Estimates, from a fitted model

For each compound: ML-estimated fundamental band gap [eV]; ML-estimated bulk modulus B [gigapascals]; ML-estimated average volume per atom [Å³]
SrBiO2F | 3.44 57 16.9
Ca0.95Sr0.05Mg2N2 (calcium strontium magnesium nitride) | 3.24 100 13.3
Tl2LaAs2S7 | 2.03 27 26
AlLaTeO6 | 4.95 140 12.9
Hg3PSe0.6S3.4F | 2.39 36 22
ordered Cs1.5Na0.5WO4 | 5.30 28 20
BaK2Cr2S8 (barium potassium chromium sulfide) [R-3m, #166] | 1.52 22 26
NaCo0.79Fe0.21S2 (sodium cobalt iron sulfide) | 0.90 45 19.7